Machine-learning estimates, not calculations

β-Ga2O3 (C2/m), B on Ga's site next to Cl on O's site / ML-estimated DFT-HSE06 / binding energy (positive if they attract) (between neutral defects) 0.84 eV
rutile TiO₂, vacancy–Si defect pair (V_Ti–Si_Ti) / estimated DFT-HSE06 / binding energy (positive if they attract) (between neutral defects) 0.31 eV
bixbyite Y₂O₃, Coᵢ diffusion, net charge 0 / surrogate DFT-r2SCAN / migration barrier 0.75 eV
alpha-GaN, Na–C defect pair (Na_Ga–C_Ga) / ML-estimated DFT-HSE06 / binding energy (positive if they attract) (between neutral defects) 4.46 eV
4H-SiC, V_C-mediated N_C diffusion, net charge 0 / ML-predicted DFT-r2SCAN / migration barrier 3.77 eV
rutile SnO₂ (P4₂/mnm, No. 136), Sb–Li defect pair (Sb_Sn–Li_Sn) / ML-DFT-HSE06 (remark: shallow levels aren't counted) / transition level above valence band (-1/-2) 1.41 eV
monoclinic ZrO₂ (P2₁/c, No. 14), O–Ga defect pair (Oᵢ–Ga_Zr) / ML-DFT-HSE06 / binding energy (positive if they attract) (Ga_Zr(0) + O_i(+2) → Ga_Zr–O_i(+2)) 1.11 eV
zinc-blende InP (F-43m), Be on In's site next to Mn on In's site / ML-estimated DFT-HSE06 / binding energy (positive if they attract) (Fermi level at the valence band's top) 0.3 eV
2H-AlN, Ba–B defect pair (Ba_Al–B_Al) / ML-predicted DFT-HSE06 / binding energy (positive if they attract) (between neutral defects) 1.21 eV
HfO2 (Pca21), P on Hf's site next to W on Hf's site / ML-estimated DFT-HSE06 / binding energy (positive if they attract) (P_Hf(-3) + W_Hf(-2) → P_Hf–W_Hf(-5)) 0.06 eV
zinc-blende GaSb (F-43m), Ga on Sb's site next to Sr on Ga's site / ML-DFT-HSE06 / binding energy (positive if they attract) (between neutral defects) 0.62 eV
zinc-blende GaAs (F4̄3m, No. 216), B–Ag defect pair (B_Ga–Ag_Ga) / ML-predicted DFT-HSE06 / binding energy (positive if they attract) (Ag_Ga(0) + B_Ga(0) → Ag_Ga–B_Ga(0)) 0.16 eV
sapphire (Al₂O₃), Te–Cl defect pair (Te_O–Cl_O) / surrogate DFT-HSE06 / binding energy (positive if they attract) (Cl_O(+1) + Te_O(+4) → Cl_O–Te_O(+5)) -0.67 eV
ordered Hf₀.₅Zr₀.₅O₂ (Pc, No. 7), Mg–Br defect pair (Mg_Hf–Br_O), chemically ordered alloy / estimated DFT-HSE06 (remark: shallow levels aren't counted) / transition level above valence band (-1/-3) 5.39 eV
ZnTe (F4̄3m, No. 216), H–Sc defect pair (Hᵢ–Sc_Zn) / ML-estimated DFT-HSE06 / binding energy (positive if they attract) (Fermi level at the valence band's top) -0.13 eV
wurtzite ZnO (P63mc), Cu on Zn's site next to Nb on Zn's site / ML-estimated DFT-HSE06 / binding energy (positive if they attract) (Cu_Zn(0) + Nb_Zn(+1) → Cu_Zn–Nb_Zn(+1)) 0.52 eV
bixbyite In₂O₃ (Ia3̄, No. 206), Nb–Lu defect pair (Nb_In–Lu_In) / surrogate DFT-HSE06 / binding energy (positive if they attract) (Fermi level at mid-gap) 0.11 eV
wurtzite BeO, Taᵢ diffusion, net charge 0 / ML-predicted DFT-r2SCAN / migration barrier 1.72 eV
zinc-blende AlAs (F-43m), Sb on Al's site next to interstitial Mn / surrogate DFT-HSE06 / binding energy (positive if they attract) (Sb_Al(0) + Mn_i(0) + e⁻ → Sb_Al–Mn_i(-1)) 0.49 eV
zinc-blende ZnS (F-43m), Si on Zn's site next to Si on Zn's site / ML-predicted DFT-HSE06 (remark: shallow levels aren't counted) / transition level above valence band (+2/0) 2.54 eV
InGaZnO4 (P2/m), Pt migration by the interstitial mechanism, ordered crystalline, charge 0 / surrogate DFT-r2SCAN / migration barrier 1.13 eV
diamond-cubic Ge, Hfᵢ diffusion, doubly positive / ML-DFT-r2SCAN / migration barrier 1.41 eV
β-Si₃N₄, Li–Na defect pair (Liᵢ–Na_Si) / estimated DFT-HSE06 (remark: shallow levels aren't counted) / transition level above valence band (+1/0) 0.41 eV
2H-MoS₂, B–As defect pair (B_Mo–As_Mo) / estimated DFT-HSE06 (remark: shallow levels aren't counted) / transition level above valence band (-1/-2) 0.69 eV